According to ML-r²SCAN+rVV10 shifted to the HSE06 gap, C13H14AgFN2O4S2 (space group P-1) has an estimated blueshift of the absorption onset from the bandgap of 0.097 eV.
According to ML-r²SCAN+rVV10 shifted to the HSE06 gap, Ba8Sr7MgAl2In14Se40 (space group P-1) has an estimated blueshift of the absorption onset from the bandgap of 0.132 eV.
According to ML-r²SCAN+rVV10 shifted to the HSE06 gap, AlVTe2O8 (space group P21/c) has an estimated blueshift of the absorption onset from the bandgap of 0.104 eV.
According to ML-r²SCAN+rVV10 shifted to the HSE06 gap, In4Te2S (space group Pnnm) has an estimated blueshift of the absorption onset from the bandgap of 0.236 eV.
According to ML-r²SCAN shifted to the HSE06 gap, Rb4AgF5 (space group I4) has an estimated blueshift of the absorption onset from the bandgap of 1.046 eV.
According to ML-r²SCAN+U shifted to the HSE06 gap, Mn2Po3Cr(PO4)6 (space group P1) has an estimated blueshift of the absorption onset from the bandgap of 0.041 eV.
According to ML-r²SCAN+rVV10 shifted to the HSE06 gap, LiInI4 (space group I-4) has an estimated blueshift of the absorption onset from the bandgap of 0.044 eV.
According to ML-r²SCAN+rVV10 shifted to the HSE06 gap, Rb2KSe3 (space group P-1) has an estimated blueshift of the absorption onset from the bandgap of 0.415 eV.